* Ca2F3 (Imm2): ML-r²SCAN+U predicted electronic band gap 1.11 eV